Surrogate-model predictions

Within surrogate r2SCAN+rVV10, hexagonal VB2 (10-12) on an orthorhombic Ag3Sn (001) substrate is found to have a separation work of 2.44 J m⁻².
Pm-3m ThTe(110) on Im-3m Mo(110) was studied in surrogate r2SCAN+rVV10, where its separation work equals 2.99 J m⁻².
Within surrogate r2SCAN+rVV10, orthorhombic ScAlO3 (110) on a trigonal BeF2 (10-10) substrate is found to have a separation work of 2.04 J m⁻².
tetragonal SnO (001) on an orthorhombic CoAsS (010) substrate was studied in surrogate r2SCAN+rVV10, where its separation work equals 1.2 J m⁻².